BeTe(110) contacted by HfNi₂Ga; ML-r2SCAN with HSE06 band edges (remark: this method failed a lab check); n-SBH: 1.71 eV
Cs₃LaGaO₆ (#70); ML-r2SCANh; formation enthalpy: -1.92 eV/atom
amorphous La31Al27Si27Mg15 oxide; ML-HSE06 (remark: a learned potential made the glass); estimated E_g (with band tails): 5.47 eV
KGaSn7 (P-43m); ML-PBEsol+SOC; room-temperature resistivity: 63 micro-ohm cm
CoFeIn₄S₈ (#216), cobalt–iron anti-site defect pair, charge: 0; ML-r2SCAN; total energy change on exchanging the positions of two nearby atoms: 0.04 eV
SrNiO2 (P212121); ML-HSE06; estimated energy gap: 3.58 eV
Cd₃Se₄ (#113); ML-r2SCAN+rVV10; formation enthalpy: -0.55 eV/atom
SrAuScSe₃ (#63); ML-r2SCANh; estimated energy gap: 1.70 eV
Ir₃Ga₂B (#25); ML-r2SCAN; estimated energy gap: 0.00 eV
CaFe2SbAs2N4O8 (P21/c); ML-r2SCAN+U, with HSE06's ε∞; total (electronic + ionic) dielectric constant: 9.3
Ni₂BiC (#57); ML-r2SCAN; ħω_p: 4.55 eV
FrH (Fm-3m); ML-r2SCAN+rVV10 (remark: without LO-TO splitting); top zone-centre optical mode: 422 cm-1
BaGeH₄ (#71); ML-r2SCAN; hole mass: 0.49 mₑ
Ba5GeAs2Pd3 (P42/mmc); ML-r2SCAN+rVV10; ħω_p: 1.86 eV
TlNa₂Cl₃·2H₂O (#15); ML-HSE06; high-frequency dielectric constant: 2.77
CaIrSc₂ (#63); ML-r2SCAN; bulk modulus K: 53 GPa
Cd2SnSiAs4 (I-4), Ga on Cd's site; ML-r2SCAN+rVV10 with HSE06 band edges (remark: further charges may be stable); charge-state transition level (+/0) referenced to the VBM: 0.89 eV
Pt₇Ag(210) slab (#225); ML-r2SCAN; surface energy: 1.82 J/m²
NbCu₈ (#139); ML-r2SCAN; formation enthalpy: 0.09 eV/atom
tin(II) telluride(100) slab (#62); an ML model of the study of adsorption in HSE06 (starting from r2SCAN's structures); CO adsorption energy (HSE06): 0.01 eV
Fm-3m Sr(100) on P63/mmc Tl(0001); ML-r2SCAN+rVV10 (remark: this method failed a lab check); W_sep: 1.15 J/m²
Ir₂PdGe(010) slab (#71); ML-r2SCAN; surface energy: 1.69 J/m²
amorphous Al₀.₅Si₀.₅O₁.₂₇N₀.₃₂/single-layer MoS₂ insulator-semiconductor interface; ML-r2SCAN with hybrid band edges (remark: a learned potential made the glass; this method failed a lab check); conduction band offset (CBO, Al₀.₅Si₀.₅O₁.₂₇N₀.₃₂ relative to MoS₂): 2.37 eV
Nb₂TlSn₃Te₉(103) slab (#123); ML-RPBE; RPBE-calculated adsorption energy E_ads for CO: -0.54 eV
Pb(001) bonded to CaSnO₃(001); ML-r2SCAN+rVV10 (remark: this method failed a lab check); W_sep: 0.68 J/m²
Sr₃YAsTe₂Se (#160); ML-r2SCAN+rVV10; modulus of rigidity (G): 31.7 GPa
LaPdAgZn (#160); ML-r2SCAN; ħω_p: 4.76 eV
CaLaCuSe₂Te (#63); ML-r2SCAN; modulus of rigidity (G): 17.7 GPa
Fe₁₈N₅ (#149); ML-r2SCAN; estimated energy gap: 0.00 eV
Rb₃MnCl₆ (#14); ML-HSE06; high-frequency dielectric constant: 2.73
K3Sb (P63/mmc), interstitial K; ML-HSE06 (remark: further charges may be stable); charge-state transition level (+/0) referenced to the VBM: 0.95 eV
Y₄SbS₃ (#25), neutral vacant sulfur site, S-rich regime; ML-r2SCAN; E_form: 4.70 eV